Machine-learning estimates for materials that may not exist (not calculations)

Be$_2$KB$_3$O$_7$ (C2/c, monoclinic), Be-on-K antisite by ML-r²SCAN with HSE06 band edges (remark: further charges may be stable) => (0/-) CTL above the VBM 5.90 eV
In0.625Ga0.375As0.6875P0.3125/In0.625Al0.375P on Zn0.625Cd0.375Se(001) by ML-HSE06 + spin-orbit coupling (remark: this method failed a lab check) => E$_v$(In$_{0.625}$Ga$_{0.375}$As$_{0.6875}$P$_{0.3125}$) - E$_v$(In$_{0.625}$Al$_{0.375}$P) 0.53 eV
GaIn$_3$HfCa$_6$ (Im$\bar{3}$m, cubic) by ML-r2SCAN meta-GGA => formation enthalpy -0.33 eV per atom
AlZn$_2$NaS$_4$ (I$\bar{4}$, tetragonal) by ML-r²SCAN, quasi-harmonic to first order => mean linear thermal expansion coefficient at 300 K from r2SCAN 7.8 10⁻⁶/K
Sn$_4$Y$_2$S$_4$O$_7$ (C2, monoclinic) by ML-r²SCAN+rVV10 => predicted energy gap 1.71 eV
SnBi$_2$S$_4$ (R$\bar{3}$m, rhombohedral), (0001) surface plane by ML-r²SCAN+D4 => valence band maximum below the vacuum level 6.22 eV
KPt2Sn (P63/mmc) by ML-r2SCAN meta-GGA => formation enthalpy -0.37 eV per atom
NH4HF2 (Pmna) by ML-HSE06 hybrid DFT => predicted energy gap 9.36 eV